Calculated results with some random noise added

h-BN [P63/mmc], Mg on B's site next to interstitial H by approximate HSE06 hybrid DFT → binding energy (positive if they attract) (Mg_B(-1) + H_i(+1) → Mg_B–H_i(0)) 3.26 eV
o-HfO₂ [Pca2₁, #29], (Ti_Hf–C_O) defect complex by approximate HSE06 hybrid DFT → transition level above valence band (-3/-4) 5.94 eV
α-quartz SiO₂, (Hᵢ–Sn_Si) defect complex by approximate HSE06 hybrid DFT → binding energy (positive if they attract) (Fermi level at the conduction band's bottom) 0.27 eV
wurtzite GaN, (Nᵢ–Sc_Ga) defect complex by approximate HSE06 hybrid DFT → transition level above valence band (+2/+1) 0.36 eV
monoclinic ZrO₂ [P2₁/c, #14], (Sr_Zr–Mg_Zr) defect complex by approximate HSE06 hybrid DFT → binding energy (positive if they attract) (Mg_Zr(-2) + Sr_Zr(-2) → Mg_Zr–Sr_Zr(-4)) -0.68 eV